# Predictions of a model fitted to DFT for possibly hypothetical materials (not first-principles results)

Within ML-HSE06, the neutral O vacancy in monoclinic Al2MgO4 (space group P21) (O-rich limit) is found to have an E_form of 6.5 eV.
Within ML-HSE06+SOC, the cadmium selenide/cadmium sulfide interface, strained to GaAs (110) (remark: this method failed a lab check) is found to have a CBO (CdS relative to CdSe) of 0.1 eV.
hexagonal Ni3Co6Ga19Sr (space group P6/mmm) was studied in ML-r2SCAN, where its G-modulus equals 65 GPa.
Al on Hf's site in Hf3SnO8 (space group P2) was studied in ML-HSE06 (remark: further charges may be stable), where its (1-/0) level relative to the valence band maximum equals 1.1 eV.
cubic FeMg6O8 (space group Fm-3m) was studied in ML-r²SCAN+U, where its conduction-band effective mass equals 2.1 m_0.
amorphous Si0.87Al0.13O0.23N1.14 was studied in ML-r2SCAN (remark: a learned potential made the glass), where its low-frequency dielectric constant equals 8.
Within ML-r2SCAN, Pt2AuZn8 (space group Immm) is found to have a bulk resistivity at room temperature of 13 μΩ-cm.
Within ML-RPBE, a (11-21)-oriented surface of trigonal Co2In11BPSe22 (space group P-31m) is found to have an E_ads(N) from RPBE of 1.0 eV.
rhombohedral Au4Ca2SrHf (space group R-3m) was studied in ML-r2SCAN, where its predicted VBM–CBM gap equals 0.0 eV.
A Dy substitutional on Ca in monoclinic VCa2N3 (space group C2/c) (in the growth limit that most favours this defect) was studied in ML-r²SCAN with HSE06 band edges (remark: further charges may be stable), where its formation energy for EF in the middle of the band gap equals -0.6 eV.
Cu3NiGe18Rh2 (space group P1) was studied in ML-r2SCAN, where its predicted VBM–CBM gap equals 0.0 eV.
orthorhombic InLiSeS (space group I212121) was studied in ML-r²SCAN+rVV10 (remark: without LO-TO splitting), where its highest Γ-point phonon frequency equals 375 cm-1.
Within ML-r²SCAN+rVV10, platinum(111) on KTbS2(10-14) (remark: this method failed a lab check) is found to have an ideal work of separation of 1.5 J/m^2.
A (001)-oriented surface of tetragonal Al2La2CaO7 (space group I4/mmm) (from the bulk band edges) was studied in ML-HSE06, where its IP equals 5.1 eV.
Within ML-r2SCAN, a (112)-oriented surface of monoclinic MoSb2Se (space group P21/c) is found to have a surface energy per unit area of 0.5 J/m^2.
orthorhombic NaTe2S9As (space group P212121) was studied in ML-r2SCAN, where its G-modulus equals 6 GPa.